Estimates, from a fitted model

# ML-estimated lattice thermal conductivity [W/(m K)]; ML-estimated Debye temperature [K]; ML-estimated highest zone-center phonon frequency [cm⁻¹]
Eu$_{3}$Zn$_{6}$Ga$_{4}$Sb$_{3}$As$_{7}$ = 1.57, 240, 250
CoBi$_{10}$Se$_{7}$S = 0.56, 160, 214
Te$_{3}$P$_{2}$ = 0.94, 180, 326
Co$_{2}$O = 11.8, 360, 467
P$\bar{4}$3m NbAg$_{3}$S$_{4}$ = 1.19, 180, 408
ZnSiSb2 = 11.3, 280, 354
PbS$_{0.95}$O$_{0.05}$ = 1.66, 190, 89.4
La$_{0.92}$Y$_{0.08}$Fe$_{0.84}$Bi$_{2.04}$ = 1.34, 180, 180
Nb$_{0.8}$Ru$_{0.15}$Co$_{0.85}$Sb = 2.88, 340, 297
ErSi$_{8}$Rh$_{4}$ = 5.3, 480, 457
F$\bar{4}$3m Nb$_{0.648}$Ca$_{0.162}$CoSb = 3.54, 360, 298
Rb$_{4}$ZnAs$_{2}$ = 0.62, 140, 299
P-62m TmInAu = 3.52, 220, 181
Pb$_{0.92}$Sn$_{0.08}$S = 1.19, 200, 98.6
NaBaN = 2.13, 220, 421
LaOsTiO = 5.6, 260, 486
Ba$_{3}$Mg$_{8}$Bi$_{6}$As$_{8}$ = 1.20, 210, 270
FeOSb$_{6}$ = 1.64, 240, 354
Co$_{0.9}$Ni$_{0.1}$Si = 7.7, 600, 444
Eu$_{3}$Cd$_{6}$B$_{2}$N$_{8}$ = 3.72, 300, 1066
La0.4Te0.6As3 = 1.42, 240, 250
BaDyLiS$_{3}$ = 2.24, 290, 338
F$\bar{4}$3m Ta$_{0.595}$Nb$_{0.255}$CoSb = 3.14, 330, 288
Mn$_{2}$ZnSb$_{2}$ = 2.44, 230, 214
Sc2Ag2PdS6 = 1.27, 250, 378
R$\bar{3}$ SiYTe$_{3}$ = 1.87, 180, 503
Hf$_{0.0004}$Ti$_{0.0196}$TeGe$_{0.99}$ = 1.71, 220, 147
La2Mn2Se1.8Te0.2O3 = 1.79, 270, 473
RuSn3 = 1.77, 250, 220
Pnma Sr$_{5}$La$_{2}$Sb$_{6}$ = 1.13, 210, 168
Tm$_{0.768}$Ga$_{0.192}$Te = 1.59, 190, 175
FeAs$_{2}$Te = 4.53, 280, 297